{"compound": "CO6RuS2Zr2", "space_group": "No. 2", "method": "ML-hybrid DFT (HSE06)", "estimated E_gap [eV]": 1.94}
{"compound": "H2O8Sb2Sn", "space_group": "No. 12", "method": "ML-hybrid DFT (HSE06)", "estimated E_gap [eV]": 3.14}
{"compound": "K12RbNa3Ga8Cl24", "space_group": "C2/m", "method": "ML-hybrid DFT (HSE06)", "estimated E_gap [eV]": 4.19}
{"compound": "ZrTa2Te6", "space_group": "C2/m", "method": "ML-hybrid DFT (HSE06)", "estimated E_gap [eV]": 0.00}
{"compound": "CuMg2O6W", "space_group": "No. 14", "method": "an ML model of an optimally tuned hybrid with spin-orbit coupling", "estimated E_gap [eV]": 3.55}
{"compound": "Mg8Ge8As12P3N", "space_group": "C2", "method": "ML-hybrid DFT (HSE06)", "estimated E_gap [eV]": 1.58}
{"compound": "MgZnTe2", "space_group": "Pna21", "method": "ML-DD-RSH-CAM with spin-orbit coupling", "estimated E_gap [eV]": 3.07}
{"compound": "Co4Ga7SnY20", "space_group": "No. 119", "method": "ML-hybrid DFT (HSE06)", "estimated E_gap [eV]": 0.00}
{"compound": "N3TaYZr", "space_group": "No. 11", "method": "ML-hybrid DFT (HSE06)", "estimated E_gap [eV]": 0.00}
{"compound": "Br8Cu2InMgRb", "space_group": "No. 2", "method": "ML-hybrid DFT (HSE06)", "estimated E_gap [eV]": 2.29}
{"compound": "BaF10Te2", "space_group": "No. 15", "method": "ML-hybrid DFT (HSE06)", "estimated E_gap [eV]": 6.63}
{"compound": "Al2Ba5CoNbO12", "space_group": "No. 2", "method": "ML-hybrid DFT (HSE06)", "estimated E_gap [eV]": 2.94}
{"compound": "C12H28B10Si2", "space_group": "C2/m", "method": "ML-GW (G0W0@r2SCAN)", "estimated E_gap [eV]": 7.23}
{"compound": "Cu3Be3GaSiTe8", "space_group": "P-4", "method": "ML-hybrid DFT (HSE06)", "estimated E_gap [eV]": 1.15}
{"compound": "AgGaLi", "space_group": "No. 156", "method": "ML-hybrid DFT (HSE06)", "estimated E_gap [eV]": 0.00}
{"compound": "Rb7Ti7Co7ReTe2S21", "space_group": "P21/m", "method": "ML-G0W0 with spin-orbit coupling", "estimated E_gap [eV]": 0.88}
{"compound": "PdSr4V3", "space_group": "No. 25", "method": "ML-hybrid DFT (HSE06)", "estimated E_gap [eV]": 0.00}
{"compound": "BaCaIn2Li2S6", "space_group": "No. 2", "method": "ML-G0W0 with spin-orbit coupling", "estimated E_gap [eV]": 3.90}
{"compound": "Ba2F6Ni", "space_group": "No. 139", "method": "ML-hybrid DFT (HSE06)", "estimated E_gap [eV]": 6.20}
{"compound": "Ag8AlCd15Ga8Te32", "space_group": "No. 81", "method": "ML-HSEsol", "estimated E_gap [eV]": 0.00}
{"compound": "Ga2O5Zr", "space_group": "No. 62", "method": "ML-hybrid DFT (HSE06)", "estimated E_gap [eV]": 4.56}
{"compound": "MgNiPd3Tl6", "space_group": "No. 164", "method": "ML-hybrid DFT (HSE06)", "estimated E_gap [eV]": 0.00}
{"compound": "C12H14N2O4Mn", "space_group": "P-1", "method": "ML-hybrid DFT (HSE06)", "estimated E_gap [eV]": 3.29}
{"compound": "Br2ClP", "space_group": "No. 5", "method": "ML-hybrid DFT (HSE06)", "estimated E_gap [eV]": 3.78}